F incorporated on the O sublattice in ordered Mg0.75Zn0.25O (No. 221) was studied in ML-HSE06 (remark: further charges may be stable), where its transition level above valence band (+1/0) equals 4.15 eV.
Te incorporated on the S sublattice in platinum(IV) sulfide (PtS2) (No. 164) was studied in ML-DD-RSH-CAM (remark: further charges may be stable), where its transition level above valence band (+1/0) equals 0.01 eV.
Mg incorporated on the Fe sublattice in Fe8Ga8Mn7O32Zn (No. 82) was studied in ML-HSE06 (remark: further charges may be stable), where its transition level above valence band (+1/0) equals 0.16 eV.
Fe on Si's site in RbAlSiO4 (Pna21) was studied in ML-HSE06 (remark: further charges may be stable), where its transition level above valence band (+1/0) equals 0.87 eV.